Approximate values from a learned model for real and hypothetical materials (not first-principles results)

VSc21MgBr52 in #51 was studied in ML-r2SCAN+U+rVV10, where its C11 equals 40 GPa.

Within ML-r2SCAN, RuNi8Te8 in #225 is found to have a C11 of 162 GPa.